Surrogate-model predictions

[surrogate r²SCAN+rVV10] Cu3Al(001) [Pmmn] on YSi2(10-11) [P6/mmm]: work of separation = 2.26 J/m²
[surrogate r²SCAN+rVV10] Na(100) [Im-3m] on ThCl4(001) [I41/amd] (remark: this method failed a lab check: work of separation): work of separation = 0.54 J/m²
[surrogate r²SCAN+rVV10] HfB12(111) [Fm-3m] on LaAlO3(10-11) [R-3c] (remark: this method failed a lab check: work of separation): work of separation = 1.59 J/m²
[surrogate r²SCAN+rVV10] Pm-3m YPt3(100) on I4/mcm SrS2(112) (remark: this method failed a lab check: work of separation): work of separation = 1.8 J/m²
[surrogate r²SCAN+rVV10] P-3m1 SnS2(0001) on I4/mmm Ca4As2O(001): work of separation = 0.67 J/m²
[surrogate r²SCAN+rVV10] P63/mmc Zr(0001) on P21/c LaVO4(010) (remark: this method failed a lab check: work of separation): work of separation = 2.36 J/m²
[surrogate r²SCAN+rVV10] Ni(111) on top of LaInO3(001) (orthorhombic perovskite structure) (remark: this method failed a lab check: a work of adhesion's change between two substrates): work of separation = 1.89 J/m²
[surrogate r²SCAN+rVV10] SrSi6N8(100) [Imm2] on TeO2(101) [P41212]: work of separation = 1.91 J/m²
[surrogate r²SCAN+rVV10] PtGe2(010) [Pnnm] on Os(10-11) [P63/mmc]: work of separation = 3.74 J/m²
[surrogate r²SCAN+rVV10] Au(111) [Fm-3m] on NiAl(110) [Pm-3m]: work of separation = 2.75 J/m²
[surrogate r²SCAN+rVV10] Nb21S8(110) [I4/m] on Er(10-10) [P63/mmc]: work of separation = 3.13 J/m²
[surrogate r²SCAN+rVV10] HoS(100) [Fm-3m] on Zr5Si3(10-10) [P63/mcm]: work of separation = 2.12 J/m²
[surrogate r²SCAN+rVV10] Ti(0001) on PdSi(011) (MnP structure) (remark: this method has passed no lab check, and failed one on pairs that react): work of separation = 3.96 J/m²
[surrogate r²SCAN+rVV10] IrSi(101) [Pnma] on GdNbO4(110) [C2/c] (remark: this method failed a lab check: work of separation): work of separation = 1.21 J/m²
[surrogate r²SCAN+rVV10] Fm-3m SrF2(110) on F-43m CdTe(110): work of separation = 0.25 J/m²
[surrogate r²SCAN+rVV10] TbMg(111) [Pm-3m] on Co(111) [Fm-3m]: work of separation = 2.98 J/m²
[surrogate r²SCAN+rVV10] P21/c Pd7Se2(001) on Pm-3m YMg(100): work of separation = 4.82 J/m²
[surrogate r²SCAN+rVV10] HfB2(0001) [P6/mmm] on RbErO2(10-14) [R-3m] (remark: this method failed a lab check: work of separation): work of separation = 1.55 J/m²
[surrogate r²SCAN+rVV10] InTe(100) [Fm-3m] on LaGa2(10-12) [P6/mmm]: work of separation = 1.56 J/m²
[surrogate r²SCAN+rVV10] BaHCl(001) [P4/nmm] on LiBr(100) [Fm-3m]: work of separation = 0.22 J/m²
[surrogate r²SCAN+rVV10] Ba2PbO4(110) [I4/mmm] on Cu2O(110) [Pn-3m]: work of separation = 1.48 J/m²
[surrogate r²SCAN+rVV10] LaCuO2(11-20) [R-3m] on Th2N2Te(101) [I4/mmm]: work of separation = 0.97 J/m²
[surrogate r²SCAN+rVV10] Fm-3m Na2S(111) on P41212 TeO2(100): work of separation = 1.07 J/m²
[surrogate r²SCAN+rVV10] PtF4(100) [Fdd2] on IrF3(0001) [R-3c]: work of separation = 1.37 J/m²
[surrogate r²SCAN+rVV10] Pd3Sn(100) [Pm-3m] on PaOBr3(10-1) [C2/m] (remark: this method failed a lab check: work of separation): work of separation = 0.66 J/m²
[surrogate r²SCAN+rVV10] Ta2C(01-11) [P-3m1] on ZrRh3(100) [Pm-3m]: work of separation = 5.22 J/m²
[surrogate r²SCAN+rVV10] P63/mmc Zr(0001) on I41/amd Sn(101): work of separation = 3.1 J/m²
[surrogate r²SCAN+rVV10] NiB(110) [Cmcm] on CoGa3(001) [P42/mnm]: work of separation = 3.01 J/m²
[surrogate r²SCAN+rVV10] Mo5Si3(101) [I4/mcm] on Ta2O5(100) [C2/c] (remark: this method failed a lab check: work of separation): work of separation = 1.81 J/m²
[surrogate r²SCAN+rVV10] TiTe2(0001) [P-3m1] on ZnGeN2(100) [Pna21] (remark: this method failed a lab check: work of separation): work of separation = 0.58 J/m²
[surrogate r²SCAN+rVV10] Pm-3m MgAg(110) on Cmc21 Si2N2O(100) (remark: this method failed a lab check: work of separation): work of separation = 2.73 J/m²
[surrogate r²SCAN+rVV10] Fe(110) [Im-3m] on NbGa3(101) [I4/mmm]: work of separation = 3.78 J/m²